Surrogate-model predictions

[surrogate r2SCAN+rVV10] Sr (001) coating on OsO2 (110) (rutile structure) (remark: this method has passed no lab check, and failed one on pairs that react): work of interfacial separation per unit area = 2.8 J m-2
[surrogate r2SCAN+rVV10] Hf (10-11) (P6_3/mmc)/SiS2 (010) (Ibam) junction (remark: this method failed a lab check: work of separation): interface separation energy = 1.7 J m-2
[surrogate r2SCAN+rVV10] NiB (111) (Cmcm)/BaS3 (100) (P-42_1m) junction (remark: this method failed a lab check: work of separation): interface separation energy = 1.1 J m-2
[surrogate r2SCAN+rVV10] MgF2 (101) (P4_2/mnm)/Sr2ZnN2 (001) (I4/mmm) junction: interface separation energy = 0.5 J m-2
[surrogate r2SCAN+rVV10] Pnnm CaBr2(010) on Pnma BaCl2(100): interface separation energy = 0.5 J m-2
[surrogate r2SCAN+rVV10] RuO2 (100) (P4_2/mnm)/YAg (110) (Pm-3m) junction: interface separation energy = 3.7 J m-2
[surrogate r2SCAN+rVV10] Pd (001) coating on BaO (001) (rock salt structure) (remark: this method failed a lab check: a work of adhesion's change between two substrates): work of interfacial separation per unit area = 1.2 J m-2
[surrogate r2SCAN+rVV10] Sr (001) coating on ZrC (110) (rock salt structure) (remark: this method has passed no lab check, and failed one on pairs that react): work of interfacial separation per unit area = 2.2 J m-2